A fitted model's guesses for known or invented materials (not first-principles results)

[ML-r2SCAN with HSE06's shift] amorphous aluminum-boron-selenium (24 at.% Al, 48 at.% B and 28 at.% Se) (remark: a learned potential made the glass; this method failed a lab check): estimated E_Tauc = 2.40 eV
[ML-r2SCAN meta-GGA] Ca2ScTaO6 (P21/c): hole eff. mass = 4.2 m_0